Machine-learning estimates, not calculations

At the ML-r2SCAN+rVV10 level, a Tl(0001)/MoO2(010) stack (remark: this method has passed no lab check, and failed one on pairs that react) shows a W_sep of 0.66 J m-2. At the ML-r2SCAN+rVV10 level, the NiSb2(010)/CoSn2(100) interface shows a W_sep of 1.22 J m-2. At the ML-r2SCAN+rVV10 level, a Ni(111)/Pd-terminated PdCoO2(0001) stack (remark: this method has passed no lab check, and failed one on pairs that react) shows a W_sep of 4.75 J m-2. According to ML-r2SCAN+rVV10, I4/mcm Ta2B(001) on Fm-3m LiI(110) (remark: this method failed a lab check: work of separation) has a W_sep of 0.76 J m-2. According to ML-r2SCAN+rVV10, P42/mnm MoO2(100) on I4/mcm Mo5Si3(110) has a W_sep of 2.71 J m-2. At the ML-r2SCAN+rVV10 level, the LaZn(100)/La2BiO2(103) interface shows a W_sep of 1.47 J m-2. At the ML-r2SCAN+rVV10 level, the SrMg2Bi2(0001)/RbLuSe2(10-14) interface shows a W_sep of 0.67 J m-2. According to ML-r2SCAN+rVV10, the Ga(100)/Ni3C(01-12) interface has a W_sep of 3.46 J m-2. According to ML-r2SCAN+rVV10, Fm-3m Rh(100) on Pnnm RuAs2(101) (remark: this method failed a lab check: work of separation) has a W_sep of 3.69 J m-2. At the ML-r2SCAN+rVV10 level, the Zr5Al3C(10-10)/Bi2TeO6(010) interface (remark: this method failed a lab check: work of separation) shows a W_sep of 4.73 J m-2. According to ML-r2SCAN+rVV10, the TiPtGe(110)/KPrS2(10-14) interface has a W_sep of 1.18 J m-2. According to ML-r2SCAN+rVV10, the LiZn(111)/Pd13Te3(111) interface has a W_sep of 3.11 J m-2. At the ML-r2SCAN+rVV10 level, the NbGa3(001)/TaMoN(001) interface shows a W_sep of 1.97 J m-2. At the ML-r2SCAN+rVV10 level, Fm-3m TaN(100) on P43212 Y2Ge2O7(001) (remark: this method failed a lab check: work of separation) shows a W_sep of 1.54 J m-2. According to ML-r2SCAN+rVV10, the Nb3S4(10-10)/V3S(100) interface has a W_sep of 2.54 J m-2. According to ML-r2SCAN+rVV10, the YH2(111)/LuNbO4(110) interface (remark: this method failed a lab check: work of separation) has a W_sep of 0.99 J m-2.